However they are worded, all statements below give machine-learned estimates of the named method's results, not calculations or measurements. Some random noise has been added.

Note that the estimated r2SCAN interface segregation energy (referenced to the dopant inside the semiconductor, negative if the best interface site attracts it) for Sb substituting for Ge at the plane of contact between Pd and Ge(001) (remark: an idealized interface) is -1.2 eV.
This section concerns TiN(001) (rock salt structure) covered first with Al at an areal density of 13.7 nm^-2 and then with Ag(001) (remark: this method has passed no lab check, and failed one on pairs that react), whose film-substrate work of separation (including relaxation, with the impurity remaining on the surface where it is more stable) in estimated r2SCAN+rVV10 is about 1.9 J/m².
Property: defect-pair binding energy; system: one Pd atom in an interstitial position as a nearest neighbour of substitutional Li on the Ga site in wurtzite GaN (remark: all defects neutral); estimated HSE06 value: about 4.6 eV.
When the first-neighbour pair formed by the O_P substitutional defect and N on the P sublattice in InP (F-43m) is treated with estimated HSE06, the neutral complex binding energy is 0.34 eV.
System: an extra Au atom between lattice sites at the interface between BaSi and Si(001) (remark: an idealized interface); functional: estimated r2SCAN; segregation energy (best interface site versus semiconductor bulk, negative values favour pile-up): -2.4 eV.
Question: For an interstitial Ta atom next to a single W interstitial in BN (F-43m), what is the pairing energy (isolated neutral defects minus neutral pair, positive if bound) in estimated HSE06? Answer: 4.38 eV.
The estimated HSE06 value of the defect binding energy (pair and separate parts all uncharged, positive means bound) for an interstitial Fe atom in the first coordination shell of a single Ga atom replacing Ti in anatase TiO2 is 3.1 eV.
We consider the Co_i defect taken up by the In vacancy in In0.5Ga0.5As, with In and Ga in alternate (001) planes (the real alloy is mostly random), for which the estimated HSE06 pair stabilization energy (energy saved by combining two neutral defects into a neutral complex) is 3.4 eV.
Estimated HSE06 puts the total binding energy (energy released on assembling the neutral cluster from isolated neutral defects) for the vacancy-dopant cluster Te2Si2V in germanium at about 4.8 eV.
We report the estimated HSE06 binding energy (neutral pair relative to its separate neutral parts, positive if bound) for the first-neighbour pair formed by the V_O defect and substitutional Cr on the Ge site in GeO2 (P3121) as 2.0 eV.
As for WSi2(001) (molybdenum disilicide structure) covered first with 1.20 ML of O and then with Ga(010) (remark: this method has passed no lab check, and failed one on pairs that react), the work of adhesion (energy per area to part the interface into relaxed surfaces, leaving the impurity where the energy is lower) with estimated r2SCAN+rVV10 comes out at about 0.9 J/m2.
The estimated r2SCAN+rVV10 functional places the work of separation (relaxed separated slabs minus the joined interface, per unit area, with the impurity on its preferred side) for the Au(001)-on-IrO2(110) (rutile structure) interface carrying F at an areal density of 8.8 nm^-2 (remark: this method has passed no lab check, and failed one on pairs that react) at about 2.3 J/m2.
